Properties predicted by machine learning for possibly hypothetical materials (not simulated directly).

With ML-r2SCAN with HSE06's shift, we obtain for glassy SiAlON (25.9 at.% Si, 13.3 at.% Al, 38.9 at.% O and 21.9 at.% N) (remark: a learned potential made the glass; this method failed a lab check) a predicted Tauc gap of 5.4 eV.
Calculations on amorphous Zr57Fe25Ge18 oxide with ML-r2SCAN with HSE06's shift (remark: a learned potential made the glass; this method failed a lab check) yield a predicted Tauc gap of 4.5 eV.
With ML-r2SCAN with HSE06's shift, we obtain for glassy hafnium zirconium aluminum lanthanum oxide (Zr/(Hf+Zr+Al+La) = 0.32, Al/(Hf+Zr+Al+La) = 0.18, La/(Hf+Zr+Al+La) = 0.09) (remark: a learned potential made the glass; this method failed a lab check) a predicted Tauc gap of 5.4 eV.
With ML-r2SCAN with HSE06's shift, we obtain for amorphous Fe91Ni9 oxide (remark: a learned potential made the glass; this method failed a lab check) a predicted Tauc gap of 3.8 eV.
Calculations on glassy SiAlON (26 at.% Si, 14 at.% Al, 34.2 at.% O and 25.8 at.% N) with ML-r2SCAN with HSE06's shift (remark: a learned potential made the glass; this method failed a lab check) yield a predicted Tauc gap of 5.3 eV.
Calculations on glassy SiMgBON (22.1 at.% Si, 17.6 at.% Mg, 5.4 at.% B, 25.3 at.% O and 29.7 at.% N) with ML-r2SCAN with HSE06's shift (remark: a learned potential made the glass; this method failed a lab check) yield a predicted Tauc gap of 4.8 eV.
With ML-r2SCAN with HSE06's shift, we obtain for glassy AlTeON (23 at.% Al, 15.4 at.% Te, 54.2 at.% O and 7.4 at.% N) (remark: a learned potential made the glass; this method failed a lab check) a predicted Tauc gap of 3.7 eV.
Calculations on glassy P-Se-Te (23 at.% Se and 17 at.% Te, balance P) with ML-r2SCAN with HSE06's shift (remark: a learned potential made the glass; this method failed a lab check) yield a predicted Tauc gap of 1.0 eV.
Calculations on glassy Ge-Te-S (41 at.% Te and 17 at.% S, balance Ge) with ML-r2SCAN with HSE06's shift (remark: a learned potential made the glass; this method failed a lab check) yield a predicted Tauc gap of 0.5 eV.
With ML-r2SCAN with HSE06's shift, we obtain for amorphous Ag61N25W14 oxide (remark: a learned potential made the glass; this method failed a lab check) a predicted Tauc gap of 3.0 eV.
Calculations on Zr0.58Hf0.35La0.07OxNy glass (N/(N+O) = 0.5) with ML-r2SCAN with HSE06's shift (remark: a learned potential made the glass; this method failed a lab check) yield a predicted Tauc gap of 3.0 eV.
With ML-r2SCAN with HSE06's shift, we obtain for glassy Se-Si (19 at.% Si, balance Se) (remark: a learned potential made the glass; this method failed a lab check) a predicted Tauc gap of 1.8 eV.
With ML-r2SCAN with HSE06's shift, we obtain for amorphous Si69Ni26P5 oxide (remark: a learned potential made the glass; this method failed a lab check) a predicted Tauc gap of 5.4 eV.
With ML-r2SCAN with HSE06's shift, we obtain for amorphous S oxynitride with 79% N (remark: a learned potential made the glass; this method failed a lab check) a predicted Tauc gap of 3.8 eV.
With ML-r2SCAN with HSE06's shift, we obtain for glassy Te-Ge-Si-Se (22 at.% Ge, 13 at.% Si and 13 at.% Se, balance Te) (remark: a learned potential made the glass; this method failed a lab check) a predicted Tauc gap of 0.8 eV.
With ML-r2SCAN with HSE06's shift, we obtain for glassy hafnium aluminum lanthanum oxide (Al/(Hf+Al+La) = 0.25, La/(Hf+Al+La) = 0.12) (remark: a learned potential made the glass; this method failed a lab check) a predicted Tauc gap of 5.6 eV.
Calculations on amorphous Si45Ti26P17Co12 oxide with ML-r2SCAN with HSE06's shift (remark: a learned potential made the glass; this method failed a lab check) yield a predicted Tauc gap of 4.5 eV.
With ML-r2SCAN with HSE06's shift, we obtain for glassy As-Te-Cr (8 at.% Te and 7 at.% Cr, balance As) (remark: a learned potential made the glass; this method failed a lab check) a predicted Tauc gap of 0.8 eV.
With ML-r2SCAN with HSE06's shift, we obtain for glassy Ge-Se-S (41 at.% Se and 11 at.% S, balance Ge) (remark: a learned potential made the glass; this method failed a lab check) a predicted Tauc gap of 0.9 eV.
With ML-r2SCAN with HSE06's shift, we obtain for glassy niobium tantalum zirconium oxide (Ta/(Nb+Ta+Zr) = 0.35, Zr/(Nb+Ta+Zr) = 0.15) (remark: a learned potential made the glass; this method failed a lab check) a predicted Tauc gap of 4.3 eV.
Calculations on glassy silicon hafnium zirconium magnesium oxide (Hf/(Si+Hf+Zr+Mg) = 0.27, Zr/(Si+Hf+Zr+Mg) = 0.22, Mg/(Si+Hf+Zr+Mg) = 0.21) with ML-r2SCAN with HSE06's shift (remark: a learned potential made the glass; this method failed a lab check) yield a predicted Tauc gap of 5.6 eV.
Calculations on glassy hafnium scandium aluminum oxide (Sc/(Hf+Sc+Al) = 0.32, Al/(Hf+Sc+Al) = 0.31) with ML-r2SCAN with HSE06's shift (remark: a learned potential made the glass; this method failed a lab check) yield a predicted Tauc gap of 5.6 eV.
With ML-r2SCAN with HSE06's shift, we obtain for glassy boron silicon phosphorus germanium oxide (Si/(B+Si+P+Ge) = 0.29, P/(B+Si+P+Ge) = 0.22, Ge/(B+Si+P+Ge) = 0.19) (remark: a learned potential made the glass; this method failed a lab check) a predicted Tauc gap of 6.1 eV.
Calculations on glassy SiBON (33.5 at.% Si, 7.4 at.% B, 21.3 at.% O and 37.8 at.% N) with ML-r2SCAN with HSE06's shift (remark: a learned potential made the glass; this method failed a lab check) yield a predicted Tauc gap of 4.8 eV.